Estimates, from a fitted model

For each compound: ML-estimated forbidden gap [electron volts]; ML-estimated melting point [kelvins]
CaMg1.9Zn0.1AlAs3 = 1.5 1485
Fm-3m Cs0.3Rb0.7F = 9.9 990
Na6PS5Br = 3.3 1028
LaN5Si1.5Ge1.5 = 4.0 1850
Ba6Sm2Ta4Ni3S22 = 1.0 1592
Ag0.04Tl0.96InTe2 = 0.74 1007
Ga1.75Al0.25SiPbSe6 = 2.2 1060
NaCdH8Ru2C4O18 = 2.6 746
BrH2O5Pr = 4.7 857
Ibam Ni5O4F2 = 4.1 1831
Nd2SiS5 = 2.7 1638
La2Ga0.3267Al0.0033SbS5 = 1.9 1417
BaScAgSe3 = 1.7 1469
I4/mmm Rb7I3O2 = 2.3 801
Te2Bi2Se0.97S0.03 = 0.27 886
CsTa0.98Sb0.02S2O7 = 4.1 1054
F-43m AlAs0.5Sb0.5 = 1.7 1511
SrErZn2P3 = 0.9 1671
P-1 K4GeSb2F14 = 5.2 700
Er2Mn4Fe3O11 = 1.2 1712
Cu3Yb7BrO13 = 2.6 1957
Co0.99Cd0.01O2 = 1.1 1026
CsGeSO = 3.4 922
BaLi1.5Ag0.5SnSe4 = 1.9 1102